Estimated by a model fitted to DFT

β-Si3N4, Mn on Si's site next to Ti on Si's site; ML-estimated HSE06; binding energy (positive if they attract) (Fermi level at the valence band's top): 0.16 eV
zinc-blende BAs, P on the B site beside C in place of one As atom; surrogate HSE06; binding energy of the -1 complex: 0.92 eV
sphalerite-type CdTe, Zr on Cd's site next to interstitial K; ML-HSE06 (remark: shallow levels aren't counted); (+3/+1) level measured from the valence band maximum: 1.08 eV
InGaZnO4 in P2/m, Al on In's site next to Ti on Ga's site, an ordered alloy; surrogate HSE06; binding energy of the complex formed via Al_In(0) + Ti_Ga(+1) → Al_In–Ti_Ga(+1): 0.06 eV
rock-salt ZrN, Zn_Zr–V_Zr pair; ML-r2SCAN; long-range migration barrier: 3.42 eV
diamond cubic Si in Fd-3m, Sb on Si's site next to vanadium (V, which isn't a vacancy) on Si's site; surrogate HSE06 (remark: shallow levels aren't counted); E(0/1+) - E_VBM: 0.49 eV
Ge-I, B on Ge's site next to interstitial N; ML-predicted HSE06 (remark: shallow levels aren't counted); transition level above valence band (0/-1): 0.69 eV
hafnon, HfSiO4, Ag on Hf's site next to La on Si's site; ML-HSE06; complex binding energy for total charge 0: 1.76 eV
monoclinic HfO2 in P21/c, Y_Hf-V_Hf pair; estimated HSE06 (remark: shallow levels aren't counted); 0/-1 ionization level above the VBM: 1.11 eV
ZrSiO4 in I41/amd, Ga(i) with charge +1, zircon-type; ML-r2SCAN; migration energy: 0.19 eV
BN in F-43m, Mg at a B site next to Mn replacing a B atom; ML-estimated HSE06; charge-conserving binding energy for Mg_B(-1) + Mn_B(+1) → Mg_B–Mn_B(0): 1.16 eV
3C-SiC in F-43m, Be_C-Cl_i pair; ML-predicted HSE06; binding energy at E_F = mid-gap: 2.33 eV
hexagonal La2O3, Ga on O's site next to Te on O's site; estimated HSE06 (remark: shallow levels aren't counted); transition level above valence band (+8/+7): 0.19 eV
α-Al2O3, Be-on-Al substitution immediately neighbouring a single Fe interstitial; ML-estimated HSE06 (remark: shallow levels aren't counted); location of ε(+3/+2) above the valence band edge: 0.14 eV
InP in F-43m, vacancy-mediated chlorine diffusion, zinc-blende, on P's site, paired with a vacancy of P, charge +1; estimated HSE06; kinetic barrier to long-range diffusion: 2.29 eV
zinc-blende GaAs in F-43m, Ca on Ga's site next to interstitial vanadium (V, which isn't a vacancy); ML-predicted HSE06; Eb (neutral pair from neutral constituents, energy released on pairing): 1.7 eV
rock-salt MgO, nearest-neighbor pair of substitutional tin on the magnesium sublattice and potassium substituting for magnesium; ML-estimated HSE06; complex binding energy, K_Mg(-1) + Sn_Mg(0) → K_Mg–Sn_Mg(-1): 0.16 eV
bixbyite In2O3 in Ia-3, Cu interstitial beside interstitial Co; surrogate HSE06; association energy for Co_i(+1) + Cu_i(+1) + 2 e⁻ → Co_i–Cu_i(0): 0.07 eV
monoclinic ZrO2, Mg on Zr's site next to Mo on Zr's site; estimated HSE06; binding energy for E_F pinned at mid-gap: 1.06 eV
beta-Ga2O3 in C2/m, Fe substituting for Ga paired with a Lu atom occupying a Ga site; ML-HSE06; binding energy (positive if they attract) (Fe_Ga(0) + Lu_Ga(0) → Fe_Ga–Lu_Ga(0)): 0.05 eV
fluorite CeO2, Ta substituting for Ce and the Zr_Ce substitutional defect side by side; ML-estimated HSE06 (remark: shallow levels aren't counted); transition level above valence band (+1/0): 3.25 eV
Hf0.5Zr0.5O2 in hafnia's polar orthorhombic form, with Hf and Zr in alternate (001) planes, Ba on Zr's site next to interstitial N; surrogate HSE06 (remark: shallow levels aren't counted); CBM-referenced depth of ε(+3/+1): 4.31 eV
tetragonal SrTiO3, Ca substituting for Ti paired with In substituting for Ti; ML-predicted HSE06; binding energy (positive if they attract) (between neutral defects): 0.22 eV
rutile SnO2, Be_Sn-Sb_Sn complex; estimated HSE06; complex binding energy for total charge +1: 0.32 eV
wurtzite BeO, complex of substitutional C on the O sublattice and a Ca_Be substitution; estimated HSE06 (remark: shallow levels aren't counted); transition level above valence band (+3/+2): 1.46 eV
cubic scandia, As on the Sc site complexed with vanadium in an interstitial position; surrogate HSE06; pairing energy for As_Sc (q = 0) + vanadium_i (q = +2) ⇌ (As_Sc-vanadium_i) (q = +2) (positive if bound): 1.11 eV
wurtzite GaN in P63mc, silicon atom occupying a gallium site beside iodine replacing a nitrogen atom; ML-estimated HSE06; reaction energy gain for I_N(+2) + Si_Ga(+1) → I_N–Si_Ga(+3): -1.13 eV
bixbyite Y2O3, Zn_Y substitution beside Ga at an O site; ML-estimated HSE06 (remark: shallow levels aren't counted); transition level above valence band (+2/0): 3.07 eV
C in Fd-3m, nearest-neighbour pair of S at a site normally held by C and Zn on the C sublattice; ML-estimated HSE06 (remark: shallow levels aren't counted); transition level above valence band (+1/0): 0.99 eV
Cu2O in Pn-3m, Sr migration by the interstitial mechanism, cuprite, charge +2; estimated r2SCAN; hopping barrier for long-range diffusion: 0.47 eV
AlN in P63mc, Se on N moving with a neighbouring V_N with charge +2, wurtzite; ML-predicted r2SCAN; hopping barrier for long-range diffusion: 4.8 eV
zinc-blende ZnS, Fe_Zn-Sc_Zn complex; estimated HSE06; energy lowering upon pairing, Fe_Zn(0) + Sc_Zn(-1) → Fe_Zn–Sc_Zn(-1): 0.3 eV